Within ML-r2SCAN with HSE06's shift, a-Si0.66Sr0.21Ta0.13O1.006N0.566 (remark: a learned potential made the glass; this method failed a lab check) is found to have a n at 633 nm of 1.82.

V3CaTe6 [P63/mcm] was studied in ML-DFT (r2SCAN), where its cohesive energy with SOC equals 3.5 eV atom⁻¹.